MgCdAg2As8 (P1)
functional: ML-r²SCAN+rVV10 and r²SCAN
maximum longitudinal piezoelectric voltage coefficient: 42 mV m/N

orthorhombic Ag₂Ba₃In (Cmmm)
functional: ML-r²SCAN
optical reflectivity R at 650 nm: 43.1 %

trigonal AlS₁₈V₉ (P3̄m1)
functional: ML-r²SCAN
maximum magnetic moment on an individual atom: 1.36 Bohr magnetons

rhombohedral Al₂NiRhSb₂ (R3m)
functional: ML-r²SCAN
logarithmic volume derivative of the magnetic moment: 3.35

trigonal CsO₆SbW (P3̄1c)
functional: ML-r²SCAN
vt: 2.11 km/s

orthorhombic indium fluoride (InF₃) (Cmcm)
functional: ML-r²SCAN with spin–orbit coupling
spin-splitting coefficient α for conduction electrons: 0.0000 eV Å

monoclinic As₃NSn₂Zn₂ (C2)
functional: ML-r²SCAN+rVV10 and r²SCAN
abs(dh): 1.18 pC/N

orthorhombic CaGa₄O₇ (Pmn2₁)
functional: ML-r²SCAN
minimum lattice contribution to the thermal conductivity: 0.726 W/m-K

orthorhombic As₂La₃O₃PZn₃ (Iba2)
functional: ML-HSE06
refractive index (RI): 2.88

SrCO₃ (001) with a ZnSb₂O₆ (100) overlayer
functional: ML-r²SCAN+rVV10
interface dipole Δ: 2.01 eV

triclinic C₂₆H₃₂N₂O₂ (P1)
functional: ML-r²SCAN+rVV10 shifted to the HSE06 gap
n at 589 nm: 1.81

Ca3Y4V6O24 (P-1), (001) surface, from the bulk band edges
functional: ML-HSE06
electron affinity (EA): 3.38 eV

cubic AlRh₂Sc (Fm3̄m)
functional: ML-r²SCAN
interband part of Im ε(ω) at a photon energy of 1.5 eV: 27.9

triclinic CoKO₃Tl (P1)
functional: ML-r²SCAN+U
energy separation to the next valence band of the same spin: 0.098 eV

Ti6CuZn5 (I-4m2)
functional: ML-r²SCAN
atomic volume: 15.2 Å^3/atom

PbVO4 (P4/mmm)
functional: ML-r²SCAN+U
crystallographic density Dx: 6.43 g cm⁻³

Fm-3m ScSb(100) on P63/mmc Tm(10-11)
functional: ML-r²SCAN+rVV10
Φ(ScSb) − Φ(Tm): 0.88 eV

orthorhombic bismuth telluride (Bi₂Te₃) (Pnma)
functional: ML-r²SCAN shifted to the HSE06 gap with spin–orbit coupling
zero-frequency electronic birefringence Δn(0): 0.92

orthorhombic Ba₄Nb₂O₉ (Immm)
functional: ML-r²SCAN
atomic volume: 16.6 Å^3/atom

monoclinic InLa₂Ni₂Zr (Pm)
functional: ML-r²SCAN
cohesive energy per atom: 4.58 eV/atom

monoclinic Co₄Mn₄Si₃Sn (Pm)
functional: ML-r²SCAN
largest intraband plasma frequency: 3.30 eV

orthorhombic AlGeLa₃ (Pmc2₁)
functional: ML-r²SCAN
lowest plasmon energy: 12.1 eV

tetragonal Al₆Au₄CaO (P4/mmm)
functional: ML-r²SCAN
unscreened Drude plasma frequency ħω_p: 5.11 eV

monoclinic MoNiO₅Si (C2/c)
functional: ML-r²SCAN+U shifted to the HSE06 gap
lowest photon energy with direct absorption coefficient α_dir ≥ 10 μm⁻¹: 2.07 eV